# ML estimates for real and hypothetical materials (not calculations)

Calculations on the MoS₂(0001) (R3m)/YVO₄(100) (I4₁/amd) heterojunction with ML-r²SCAN+rVV10 with HSE06 band edges yield a ΔE_v (film relative to the substrate) of 2.87 eV.
Calculations on Ga4AgPt4 (R-3) with ML-PBEsol + spin-orbit coupling yield a bulk resistivity at room temperature of 22.1 uOhm cm.